A machine-learned model estimated all of the following values to approximate the stated functional; they are not calculations or measurements. Some random noise has been added.

Applied to a monovacancy with four Ga substituted in its first shell in germanium with one vanadium atom in an interstitial position attached (remark: all defects neutral), surrogate HSE06 gives the interstitial-to-cluster binding energy as about 2.7 eV.
Result for a single Re atom replacing Si immediately neighbouring the Ba_Si substitutional defect in SiGe, ordered as zinc blende (the real alloy is random), surrogate HSE06 level, neutral-pair binding energy: 0.9 eV.
Here the binding energy for an extra Ag atom between lattice sites in the first coordination shell of the H_F substitutional defect in CaF2 (remark: all defects neutral) is given by surrogate HSE06 as 4.5 eV.
The entry for the LaGe/Si(110) interface with the Cu interstitial (remark: an idealized interface) records the surrogate r2SCAN segregation energy (final minus initial energy as the dopant leaves the semiconductor interior for the best interface site) as -1.3 eV.
Surrogate r2SCAN puts the energy of segregation (dopant at the optimal interface site minus dopant in the semiconductor) for Se substituting for Si placed at the HfH2 (relaxed from COD 2310961)-on-Si(001) interface (remark: an idealized interface) at -2.1 eV.
Modelling the vacancy-centred Sb3V cluster in silicon after capturing the Hf_i defect with surrogate HSE06, one finds that the trap binding energy (last interstitial only, all species neutral, positive if trapped) is 1.78 eV.
We consider the centre in WS2 (P63/mmc) resulting from the capture of interstitial Li by a vacancy on the S sublattice, for which the surrogate HSE06 binding energy (neutral pair relative to its separate neutral parts, positive if bound) is about 1.1 eV.
For Au(001) deposited over N at a dose of 6.8e14 cm^-2 on IrSi(011) (MnP structure) (remark: not checked against measurements), we find the surrogate r2SCAN relaxed separation work to be 1.2 J/m².
According to surrogate HSE06, the binding energy (drop in energy from two distant neutral defects to one neutral pair) for SiGe (F-43m) containing the In_Ge substitutional defect and Nb at an interstitial site as nearest neighbours equals about 1.81 eV.
The table lists the surrogate r2SCAN+rVV10 relaxed adhesion energy (work per area to split the interface, minimized over which surface keeps the impurity) for the interface between Zn(0001) and CrB-type NbB(111) containing 7.3 atoms of C per square nanometre (remark: this method has passed no lab check, and failed one on pairs that react) as 1.39 J/m².
Q: What is the surrogate r2SCAN segregation energy (dopant energy at the best interface site minus that inside the semiconductor) for the O interstitial at an interface site in the La (fcc)/Si(110) stack (remark: an idealized interface)? A: -2.4 eV.
Going by surrogate HSE06, the defect binding energy (pair and separate parts all uncharged, positive means bound) for one Au atom in an interstitial position next to Zr occupying one Ca site in CaF2 (Fm-3m) should be about 4.6 eV.
Entry for the Mn interstitial as a nearest neighbour of a single Mo interstitial in bixbyite In2O3: surrogate HSE06 binding energy (neutral pair relative to its separate neutral parts, positive if bound) = about 1.4 eV.
Here the neutral-pair binding energy (positive when the pair is more stable than its separate neutral parts) for monolayer MoSe2 containing the O adatom and one B atom in place of a host Mo atom as nearest neighbours is given by surrogate HSE06 as 2.0 eV.
[surrogate r2SCAN] The segregation energy (energy change on moving the dopant from inside the semiconductor to its most stable interface site) for P on the Si sublattice placed at the ZrNi2Si2-on-Si(001) interface (remark: an idealized interface) is -0.77 eV.
Turning to an overlayer of AgMg(110) on IrO2(100) (rutile structure) with H at a dose of 1.4e15 cm^-2 at the buried interface (remark: this method has passed no lab check, and failed one on pairs that react), the surrogate r2SCAN+rVV10 relaxed separation energy per unit area amounts to 2.23 J/m2.
Density functional theory with surrogate HSE06 puts the pair dissociation energy (energy needed to split the neutral pair into isolated neutral defects) for a defect pair in SiGe, ordered as zinc blende (the real alloy is random) with the Mg-on-Si substitution next to one Zr atom in an interstitial position at 2.2 eV.
